ML-r2SCAN+rVV10 with HSE06 band edges gives CaGeN₂ (110) [I4̄2d] contacted by ZrSi₂ (001) [Cmcm] (remark: this method failed a lab check) a Schottky barrier Φ_n of 1.84 eV. ML-r2SCAN+rVV10 with HSE06 band edges predicts that Nd₂O₃ (0001) [P3̄m1] contacted by V₃Sn (100) [Pm3̄n] (remark: this method failed a lab check; 4f levels left out) has a Schottky barrier Φ_n of 1.32 eV. ML-r2SCAN+rVV10 with HSE06 band edges predicts that P21/m MoTe2(001) on P63mc BeO(11-20) (remark: this method failed a lab check) has a Schottky barrier Φ_n of 5.52 eV. ML-r2SCAN+rVV10 with HSE06 band edges gives Fm-3m CoSi2(111) on R-3m BaGeF6(11-20), fit 3 (remark: this method failed a lab check) a Schottky barrier Φ_n of 2.30 eV. ML-r2SCAN+rVV10 with HSE06 band edges gives Pm-3m ZrRu(110) on Pnma GdScO3(001), fit 2 (remark: this method failed a lab check; 4f levels left out) a Schottky barrier Φ_n of 2.34 eV. ML-r2SCAN+rVV10 with HSE06 band edges gives Pnnm NiSb2(110) on Fm-3m CaF2(111) (remark: this method failed a lab check) a Schottky barrier Φ_n of 4.09 eV. ML-r2SCAN+rVV10 with HSE06 band edges gives GaP (100) [F4̄3m] contacted by Tc (101̄0) [P6₃/mmc] (remark: this method failed a lab check) a Schottky barrier Φ_n of 1.50 eV. ML-r2SCAN+rVV10 with HSE06 band edges predicts that Cmcm VB(111) on Cmcm CaSO4(010) (remark: this method failed a lab check) has a Schottky barrier Φ_n of 3.37 eV. ML-r2SCAN+rVV10 with HSE06 band edges predicts that Fm-3m Au(111) on Pnma BaCu2Se2(100) (remark: this method failed a lab check) has a Schottky barrier Φ_n of 1.15 eV. ML-r2SCAN+rVV10 with HSE06 band edges gives Fm-3m ScAs(100) on Pnnm In4Se3(010) (remark: this method failed a lab check) a Schottky barrier Φ_n of 0.28 eV. ML-r2SCAN+rVV10 with HSE06 band edges predicts that Y₂Ti₂O₇ (110) [Fd3̄m] contacted by SrPd₅ (101̄0) [P6/mmm] (remark: this method failed a lab check) has a Schottky barrier Φ_n of 0.77 eV. ML-r2SCAN+rVV10 with HSE06 band edges gives Im-3m Na(110) on Pnma YF3(010) (remark: this method failed a lab check) a Schottky barrier Φ_n of 2.12 eV.